Surrogate-model predictions for real and hypothetical materials.

With ML-r2SCAN+rVV10, we obtain for KScS2O8 (P2_1/c) an estimated E_g of 5.08 eV.
Calculations on PrCo3Cu2 (P6/mmm) with ML-DFT (r2SCAN) (remark: 4f levels left out) yield an estimated E_g of 0.00 eV.
With ML-r2SCAN+rVV10, we obtain for InCrTb2Se3S3 (P2/c) (remark: 4f levels left out) an estimated E_g of 0.93 eV.
Calculations on Pt4Ni3B2 (C2/m) with ML-DFT (r2SCAN) yield an estimated E_g of 0.00 eV.
With ML-DFT (r2SCAN), we obtain for WZr2N4 (P6_3/m) an estimated E_g of 0.00 eV.
With ML-r2SCAN+rVV10, we obtain for Si4P3H (R-3m) an estimated E_g of 1.07 eV.
Calculations on Nb3Ho15Y3N14 (P4mm) with ML-DFT (r2SCAN) (remark: 4f levels left out) yield an estimated E_g of 0.00 eV.
With ML-r2SCAN+rVV10, we obtain for Rb13IO4 (P63/mcm) an estimated E_g of 0.00 eV.